To the reader: each result here is what a machine-learned model estimates the named functional would give, not a calculation or measurement. Some random noise has been added.

Estimated binding energy (neutral pair from neutral constituents, positive means attraction) for Y on Si's site next to interstitial H in zinc-blende SiGe (F-43m, an ordered alloy) (estimated DFT-HSE06): 2.18 eV.
For reference, the estimated DFT-HSE06 binding energy of the added interstitial for the C_i defect attached to a vacant site bordered by two Sn in substitutional positions in Ge (remark: all defects neutral) is 4.7 eV.
Checked the estimated DFT-HSE06 cluster binding energy (isolated neutral vacancy and dopants minus the neutral cluster) for a monovacancy with one Zn and one Be substituted in its first shell in diamond-cubic Ge (Fd-3m) and got 1.5 eV.
The entry for a pair made of Mg on the Si site and an interstitial Hf atom in zinc blende SiGe (alloy with ordered site occupancy) records the estimated DFT-HSE06 binding energy (neutral defects, positive if bound) as 2.2 eV.
In this work, the binding energy of the added interstitial for a single Au interstitial trapped by a vacancy with one Mg on neighbouring lattice sites in Ge (germanium) (remark: all defects neutral) at the estimated DFT-HSE06 level is about 3.4 eV.
For the complex formed by Cr at an interstitial site and Zr at an interstitial site in diamond-cubic germanium (Fd$\bar{3}$m), we find the estimated DFT-HSE06 pairing energy for neutral pair from neutral constituents (energy released on pairing) to be about 2.0 eV.
Next is the magnesium–sulfur complex (Mg_Si–S_Si) in silicon, where estimated DFT-HSE06 puts the binding energy (positive if they attract) (between neutral defects) at 3.2 eV.
Q: What is the estimated DFT-HSE06 pairing energy (isolated defects minus complex) for neutral pair from neutral constituents for a complex of Ge-site Hf and a C interstitial defect (Hf_{Ge}–C_{i}) in zinc-blende Si0.5Ge0.5 (atomically ordered alloy)? A: 2.7 eV.
Next is a single BiAs3V defect in diamond-cubic Ge (Fd-3m) (remark: all defects neutral), where estimated DFT-HSE06 puts the total cluster binding energy at about 6.2 eV.
If you need the E_bind (neutral pair from neutral constituents, isolated defects minus complex) for Na_i-Br_Ge in Ge (germanium), estimated DFT-HSE06 gives about 1.29 eV.
[estimated DFT-HSE06] The total binding energy for a monovacancy with two Al and two In substituted in its first shell in germanium (remark: all defects neutral) is 3.1 eV.
Density functional theory with estimated DFT-HSE06 puts the binding energy (positive if they attract) (between neutral defects) for interstitial Na next to interstitial Ta in zinc-blende SiGe (F-43m, an ordered alloy) at 1.2 eV.
